Machine-learning estimates, not calculations

We ran ML-predicted hybrid DFT (HSE06) on C on O's site next to interstitial Cu in α-Al2O3 (R-3c) (remark: shallow levels aren't counted) and found that its (+6/+5) thermodynamic transition level above the valence band edge is 0.63 eV.
When the Fe_Y–Hf_Y center in cubic yttria (Ia-3, cubic) is calculated with ML-predicted hybrid DFT (HSE06) (remark: shallow levels aren't counted), the (+2/+1) thermodynamic transition level above the valence band edge is 0.79 eV.
We ran ML-hybrid DFT (HSE06) on the Ti_Zr–F_i center in monoclinic HfZrO4 (HZO) (Pc, monoclinic) (an ordered alloy) (remark: shallow levels aren't counted) and found that its (0/-1) thermodynamic transition level above the valence band edge is 1.24 eV.
We ran estimated hybrid DFT (HSE06) on the Cr_C–K_C center in cubic diamond (carbon) (remark: shallow levels aren't counted) and found that its (+2/+1) thermodynamic transition level above the valence band edge is 0.1 eV.
We ran ML-estimated hybrid DFT (HSE06) on the Zr_In–F_i center in monoclinic InGaZnO4 (IGZO) (P2/m, monoclinic) (an ordered alloy) (remark: shallow levels aren't counted) and found that its (+2/+1) thermodynamic transition level above the valence band edge is 0.14 eV.
When Ga on Ti's site next to Nb on Ti's site in tetragonal SrTiO3 (I4/mcm) is calculated with ML-hybrid DFT (HSE06) (remark: shallow levels aren't counted), the (+2/0) thermodynamic transition level above the valence band edge is 0.36 eV.
We ran surrogate hybrid DFT (HSE06) on the Na_Sn–C_i center in rutile stannic oxide (P4_2/mnm, tetragonal) (remark: shallow levels aren't counted) and found that its (+3/+2) thermodynamic transition level above the valence band edge is 0.34 eV.
We ran estimated hybrid DFT (HSE06) on the Cd_Si–Cd_Si center in α-quartz silicon dioxide (P3_221, trigonal) (remark: shallow levels aren't counted) and found that its (+1/0) thermodynamic transition level above the valence band edge is 0.36 eV.
We ran ML-hybrid DFT (HSE06) on Ca on In's site next to F on O's site in bixbyite In2O3 (Ia-3) (remark: shallow levels aren't counted) and found that its (+1/0) thermodynamic transition level above the valence band edge is 0.33 eV.
When the Ag_Si–Sb_Si center in Si (silicon) is calculated with ML-predicted hybrid DFT (HSE06) (remark: shallow levels aren't counted), the (0/-1) thermodynamic transition level above the valence band edge is 0.79 eV.
We ran ML-hybrid DFT (HSE06) on the As_Hf–O_i center in monoclinic hafnia (remark: shallow levels aren't counted) and found that its (-3/-5) thermodynamic transition level above the valence band edge is 5.32 eV.
We ran ML-predicted hybrid DFT (HSE06) on the Ca_Ge–S_O center in α-quartz germania (remark: shallow levels aren't counted) and found that its (0/-1) thermodynamic transition level above the valence band edge is 3.31 eV.